According to ML-r2SCAN+U, Nb1 O6 Sn1 Ti1 [P-31c] has a ρλ of 29 ×10⁻¹⁶ Ω m². At the ML-r2SCAN+U+rVV10 shifted to the HSE06 gap level, MnTcBr6 [P-31m] shows a direct absorption coefficient at 589 nm of 0 per μm. At the ML-r2SCAN+U level, SrMnO2I [Cmcm] shows a Pugh's ductility index (B/G) of 2.0. At the ML-r²SCAN level, a neutral As vacancy defect in As1 C1 Nb2 [P6₃/mmc] (arsenic-rich environment) shows a ΔM_tot of 0.0 μ_B.